monolayer GeS on Pd(110) was studied in ML-r2SCAN+rVV10, where its unrelaxed work of separation equals 3.46 J/m².
monolayer MoSi2N4 on Td-WTe2 was studied in ML-r2SCAN+rVV10, where its unrelaxed work of separation equals 0.26 J/m².
Within ML-r2SCAN+rVV10, monolayer gallium(II) sulfide on a rhodium (111) electrode is found to have a unrelaxed work of separation of 1.23 J/m².
monolayer HfSe2 on Pd(110) was studied in ML-r2SCAN+rVV10, where its unrelaxed work of separation equals 1.41 J/m².
monolayer zirconium disulfide on a cadmium (0001) electrode was studied in ML-r2SCAN+rVV10, where its unrelaxed work of separation equals 0.59 J/m².
Within ML-r2SCAN+rVV10, monolayer bismuth oxyiodide on a cobalt disilicide (111) electrode is found to have a unrelaxed work of separation of 0.28 J/m².
Within ML-r2SCAN+rVV10, monolayer GaTe on Hf(0001) is found to have a unrelaxed work of separation of 1.83 J/m².
Within ML-r2SCAN+rVV10, monolayer α-In2Se3 (octahedral In down) on Sn(101) is found to have a unrelaxed work of separation of 0.48 J/m².